| formula | space group | theory | effective mass of electrons [m_e] |
|---|---|---|---|
| monoclinic W₃MnF₇ | Cm, no. 8 | ML-r²SCAN | 0.92 |
| rhombohedral NaTl₂AsF₆ | R3̄, no. 148 | ML-r2SCAN+rVV10 | 0.86 |
| triclinic Ge₁₀H₁₆O₅ | P1, no. 1 | ML-r2SCAN+rVV10 | 1.60 |
| tetragonal Rb₂K₂SCl₂ | I4/mmm, no. 139 | ML-r2SCAN+rVV10 | 0.43 |
| monoclinic MgSi₂B₁₂ | P2/c, no. 13 | ML-r²SCAN | 0.57 |
| monoclinic lead hexaselenohypodiphosphate | P2₁/c, no. 14 | ML-r2SCAN+rVV10 | 0.61 |
| monoclinic CaMnGe₂O₇ | C2, no. 5 | ML-r2SCAN+U | 2.01 |
| ZnSnSe3 | C2221 | ML-r2SCAN+rVV10 | 0.179 |
| tetragonal AgPdRhF₆ | P4₂nm, no. 102 | ML-r²SCAN | 8.4 |
| orthorhombic K₃LiPu₂O₆ | Aea2, no. 41 | ML-HSE06 with spin-orbit coupling where it matters, over all directions | 8.8 |
| orthorhombic NaCaVO₄ | Cmcm, no. 63 | ML-r²SCAN | 3.3 |
| triclinic MnZnSn₂SbPbSe₆ | P1, no. 1 | ML-r²SCAN | 0.68 |
| cubic K₂HgTe | Fm3̄m, no. 225 | ML-r²SCAN | 0.38 |
| tetragonal CuInTeO₆ | P4₂nm, no. 102 | ML-r²SCAN | 6.6 |
| cubic LaInSe₂ | Fd3̄m, no. 227 | ML-r2SCAN+rVV10 | 0.97 |
| monoclinic Li₂Ni₁₉Si₆O₃₂ | C2/m, no. 12 | ML-r²SCAN | 7.8 |
| Ge(MoO4)2 | Pnnm | ML-HSE06 with spin-orbit coupling where it matters, over all directions | 1.11 |
| cubic strontium hexafluorozirconate | Fm3̄m, no. 225 | ML-r²SCAN | 4.0 |
| orthorhombic Zn₂AlPN₄ | Pmn2₁, no. 31 | ML-r2SCAN, without spin-orbit coupling, over all directions | 0.33 |
| Li3BiF6 | P21/c | ML-r2SCAN+U | 2.13 |
| K2UO4 | P-1 | ML-r²SCAN | 26.1 |
| tetragonal ZrSn₂S₆ | P4₂/m, no. 84 | ML-r²SCAN | 0.64 |
| NaMn2AsO6 | R3 | ML-r2SCAN+U | 2.66 |
| K2Rb6NaAs3 | P-1 | ML-r2SCAN+rVV10 | 0.185 |
| monoclinic cesium fluorosulfate | C2/m, no. 12 | ML-r2SCAN+rVV10 | 0.54 |
| orthorhombic YMnAs₄Pb₂O₁₂ | P2₁2₁2, no. 18 | ML-r2SCAN+U | 1.85 |
| BaCa2SnTe4 | P2/m | ML-r2SCAN+rVV10 | 0.38 |
| monoclinic N₁₁H₁₃BrO₃ | C2, no. 5 | ML-r2SCAN+rVV10 | 14.7 |
| Tl2ReCl2F4 | C2/m | ML-r2SCAN+rVV10 | 14.2 |
| cubic KRaEuWO₆ | F4̄3m, no. 216 | ML-r²SCAN | 4.7 |
| Cs8BrCl7 | P1 | ML-r2SCAN+rVV10 | 0.43 |
| monoclinic Na₂Cd₂Te₂S | C2/m, no. 12 | ML-r2SCAN+rVV10 | 0.222 |